Estimated by a model fitted to DFT

surrogate HSE06 gives the C$_\text{Ti}$-Sn$_\text{Ti}$ complex in rutile TiO$_2$ a binding energy of the complex (positive if bound) for C$_\text{Ti}^{0}$ + Sn$_\text{Ti}^{0}$ -> (C$_\text{Ti}$-Sn$_\text{Ti}$)$^{0}$ of 0.11 eV.